ML-r²SCAN+rVV10 with HSE06 band edges predicts that aluminum on the germanium site (Al_Ge) in GeS (Pnma, orthorhombic) (remark: further charges may be stable) has a transition level above valence band (0/-1) of 1.0 eV. ML-HSE06 hybrid DFT gives HoPtSb (F-43m) an electronic permittivity of 16. ML-r²SCAN+rVV10 predicts that BiZnSr3 (C2/m, monoclinic) has a shear modulus of 13 GPa. an ML model of a dielectric-dependent hybrid with spin–orbit coupling predicts that the LaIn0.25Al0.75O3/Y0.5La0.5ScO3 interface (substrate: Ba0.5Sr0.5TiO3(001)) (remark: this method failed a lab check) has an electron barrier from the first layer into the second of 0.1 eV.